Ag3Pd2Au3S10 (P1), (010) facet; ML-r²SCAN+rVV10; surface energy: 0.51 J/m^2